Machine-learning estimates, not calculations

crystal & symmetry & case & functional & remark & result \\
\hline
beta-Ga2O3 & C2/m & nearest-neighbor pair of a Mn_i interstitial and an extra, interstitial Cu atom & ML-estimated HSE06 & shallow levels aren't counted & transition level below conduction band (+5/+4) 3.27 eV \\
wurtzite GaN & - & I_N-V_N pair & surrogate HSE06 & - & binding energy (positive if they attract) (I_N(0) + v_N(0) → I_N–v_N(0)) 1.67 eV \\
diamond cubic Si & Fd-3m & vacancy of Si next to interstitial Na & ML-predicted HSE06 & - & binding energy at E_F = the conduction band's bottom 1.46 eV \\
monoclinic HfO2 & - & W_Hf substitution beside P in place of one O atom & ML-HSE06 & shallow levels aren't counted & transition level below conduction band (-1/-2) 0.66 eV \\
β-Si3N4 & - & first-neighbour pair formed by the P_Si substitutional defect and the Hf-on-Si substitution & estimated HSE06 & shallow levels aren't counted & -2/-3 ionization level above the VBM 4.89 eV \\
diamond & - & C vacancy paired with interstitial K & surrogate HSE06 & shallow levels aren't counted & E(0/-1) − E_VBM 2.46 eV \\
2H-MoS2 & P63/mmc & Sb substituting for Mo and a single Y atom replacing Mo side by side & ML-estimated HSE06 & shallow levels aren't counted & thermodynamic -2/-3 level above the valence band 1 eV \\
α-quartz SiO2 & - & one F atom in place of a host O atom immediately neighbouring the S-on-O substitution & estimated HSE06 & shallow levels aren't counted & +2/+1 thermodynamic level (from VBM) 0.49 eV \\
bixbyite Sc2O3 & - & vacancy on the Sc sublattice adjacent to a vanadium interstitial & surrogate HSE & shallow levels aren't counted & transition level below conduction band (+2/0) 4.6 eV \\
baddeleyite (ZrO2) & - & complex of a Hf_Zr substitution and interstitial Be & ML-predicted HSE06 & - & energy lowering upon pairing, Hf_Zr(0) + Be_i(-2) → Hf_Zr–Be_i(-2) 0.1 eV \\
θ-Al2O3 & - & interstitial Zr atoms with charge 0 & ML-r2SCAN & - & kinetic barrier to long-range diffusion 0.95 eV \\
4H-SiC & P63mc & complex of Cl substituting for C and substitutional N on the C sublattice & estimated HSE06 & shallow levels aren't counted & transition level above valence band (+3/+2) 1.57 eV \\